# Machine-learning estimates for real and hypothetical materials (not calculations)

| Compound | Space group | Case | Functional | Remark | Result |
|---|---|---|---|---|---|
| VNi3 on AlGaAs2(110) | - | - | ML-r²SCAN with HSE06 band edges | this method failed a lab check | Schottky barrier height for electrons 0.82 eV |
| KZnFeP$_{2}$O$_{8}$ | P2$_{1}$/c | - | ML-DFT-HSE06 | - | estimated E$_{g}$ 4.03 eV |
| W$_{2}$HoLiO$_{8}$ | P2/c | interstitial Ho, defect formation energy minimized over growth conditions | ML-r²SCAN with HSE06 band edges | further charges may be stable | formation energy for E$_{F}$ in the middle of the band gap 0.70 eV |
| (100) In$_{2}$W$_{15}$Ta$_{2}$Sb surface | Amm2 | - | ML-DFT-r2SCAN | - | work function Φ 4.37 eV |
| IrNaRb$_{3}$O$_{6}$ | P6$_{3}$ | - | ML-r²SCANh | without LO-TO splitting | ω$_{max}$(Γ) 779 cm⁻¹ |
| amorphous Si45Al21Sc19Sm15 oxide | - | - | ML-DFT-r2SCAN | a learned potential made the glass | estimated electronic gap counting tail states 4.42 eV |
| VBiBaO$_{5}$ | P-1 | - | ML-DFT-r2SCAN | without LO-TO splitting | ω$_{max}$(Γ) 881 cm⁻¹ |
| AuAgZr$_{6}$ | Pm-3 | - | ML-DFT-r2SCAN | - | Drude plasma energy ħΩ_p 3.42 eV |